These calculated values have been blurred a little, so none is exact

## 4H-SiC (P63mc), nearest-neighbor pair of a vacancy on the C site and a missing C atom
approximate HSE06 results
binding energy (positive if they attract) (v_C(-1) + v_C(0) → v_C–v_C(-1)): 1.77 eV

## wurtzite GaN, nearest-neighbor pair of an indium atom occupying a gallium site and carbon on the nitrogen site
approximate HSE06 results
pair binding energy (C_N(-1) + In_Ga(0) → C_N–In_Ga(-1)): -0.11 eV

## β-Ga2O3, N on the O site beside Ge replacing a Ga atom
approximate HSE06 results
binding energy for Ge_Ga(+1) + N_O(0) → Ge_Ga–N_O(+1): 0.24 eV

## wurtzite ZnO, nearest-neighbour pair of substitutional Ga on the Zn site and Mg at a site normally held by Zn
approximate HSE06 results
binding energy (positive if they attract) (between neutral defects): 0.06 eV

## Si2N2O (Cmc21), one F atom in place of a host O atom and the Si monovacancy on neighbouring sites
approximate HSE06 results
remark: F_O–v_Si(-3) may not be converged; v_Si(-4) may not be converged; v_Si can rearrange into a lower defect
equilibrium binding energy at the conduction band's bottom: 0.12 eV

## wurtzite AlN (P63mc), Be on Al's site next to Y on Al's site
approximate HSE06 results
binding energy (positive if they attract) (Be_Al(0) + Y_Al(0) → Be_Al–Y_Al(0)): 0.34 eV

## cubic BAs (F-43m), complex of substitutional Si on the As sublattice and an As vacancy
approximate HSE06 results
remark: Si_As–v_As(0) can rearrange into a lower defect; v_As(0) can rearrange into a lower defect
charge-neutral pair binding energy: 1.5 eV

## bixbyite In2O3, Mo_In-Zr_In pair
approximate HSE06 results
binding energy evaluated at the host's own trapped hole's level: -1.29 eV

## InGaZnO4 (P2/m), Al on Ga's site next to a vacancy of O, an ordered alloy
approximate HSE06 results
stabilization energy of the pair in Al_Ga(0) + v_O(0) → Al_Ga–v_O(0): 0.51 eV

## β-Si3N4, interstitial H next to interstitial O
approximate HSE06 results
remark: the host may rearrange around O_i(-2)
binding energy (positive if they attract) (Fermi level at the conduction band's bottom): -0.54 eV

## silicon, nearest-neighbour configuration of N on the Si sublattice and one Te atom in place of a host Si atom
approximate HSE06 results
complex binding energy, N_Si(0) + Te_Si(+1) → N_Si–Te_Si(+1): 2.83 eV

## low quartz (SiO2), nearest-neighbor pair of a Na atom at an interstitial site and substitutional Zr on the Si sublattice
approximate HSE06 results
remark: the host may rearrange around Zr_Si–Na_i(-1); the host may rearrange around Na_i(-1)
binding energy (positive if they attract) (Zr_Si(0) + Na_i(-1) → Zr_Si–Na_i(-1)): 0.93 eV

## polar orthorhombic HfO2, nearest-neighbour pair of Ta at a site normally held by Hf and La at a site normally held by Hf
approximate HSE06 results
reaction energy gain for La_Hf(-1) + Ta_Hf(0) → La_Hf–Ta_Hf(-1): 0.06 eV

## monoclinic ZrO2, 1NN complex of the H_i defect with Y at a site normally held by Zr
approximate HSE06 results
binding energy (positive if they attract) (between neutral defects): 4.83 eV

## corundum (Al2O3), 1NN complex of Mg on the Al sublattice with one Ga atom in place of a host Al atom
approximate HSE06 results
binding energy of the 0 complex: -0.16 eV

## zinc-blende SiGe, vacant Si site beside an As atom occupying a Si site, an ordered alloy
approximate HSE06 results
remark: As_Si–v_Si(-1) can rearrange into a lower defect
pair binding energy (As_Si(+1) + v_Si(-2) → As_Si–v_Si(-1)): 0.73 eV

## rutile TiO2 (P42/mnm), interstitial H as a nearest neighbour of an empty Ti lattice site
approximate HSE06 results
remark: sensitive to the host's soft mode; the host may rearrange around v_Ti–H_i(+1); the host may rearrange around v_Ti(0)
energy released by the reaction v_Ti(0) + H_i(+1) → v_Ti–H_i(+1): 0.74 eV

## bixbyite Sc2O3, complex of aluminum replacing a scandium atom and magnesium replacing a scandium atom
approximate HSE06 results
remark: the host may rearrange around Al_Sc–Mg_Sc(+1); the host may rearrange around Mg_Sc(+1)
stabilization energy of the pair in Al_Sc(0) + Mg_Sc(+1) → Al_Sc–Mg_Sc(+1): 0.01 eV

## rutile GeO2, Sb occupying one Ge site and the F_O substitutional defect on neighbouring sites
approximate HSE06 results
equilibrium binding energy at the conduction band's bottom: -0.02 eV

## diamond, 1NN complex of Be substituting for C with a single C interstitial
approximate HSE06 results
remark: Be_C–C_i(+2) has rearranged away from the named sites
binding energy of the +2 complex: 10.22 eV

## rutile SnO2, substitutional F on the O site and a single Zn atom replacing Sn side by side
approximate HSE06 results
binding energy with pair and constituents neutral: 3.22 eV

## 2H-WSe2 (P63/mmc), Re substituting for W paired with a vacant W site
approximate HSE06 results
remark: the donor level of Re_W is probably too deep
binding energy (positive if they attract) (Re_W(0) + v_W(-2) → Re_W–v_W(-2)): 1.26 eV

## Hf0.5Zr0.5O2 in hafnia's polar orthorhombic form, with Hf and Zr in alternate (001) planes, substitutional Ta on the Hf site as a nearest neighbour of Y on the Zr sublattice
approximate HSE06 results
binding energy (positive if they attract) (between neutral defects): 3.91 eV

## cubic Y2O3 (Ia-3), 1NN complex of the Si-on-Y substitution with one Si atom in place of a host Y atom
approximate HSE06 results
remark: the host may rearrange around Si_Y–Si_Y(-2)
energy lowering upon pairing, Si_Y(-1) + Si_Y(-1) → Si_Y–Si_Y(-2): 0.61 eV